{"formula": "LaCo6Si4", "sg": "P-6m2", "xc": "ML-r2SCAN", "shear modulus [GPa]": 102}
{"formula": "TaAuRh2", "sg": "I4/mmm", "xc": "ML-r2SCAN", "shear modulus [GPa]": 93}
{"formula": "Cr2In6Ga7Se20", "sg": "P-6m2", "xc": "ML-r2SCAN+rVV10", "shear modulus [GPa]": 17.3}
{"formula": "KRb3FeTe3", "sg": "I222", "xc": "ML-PBEsol", "shear modulus [GPa]": 7.2}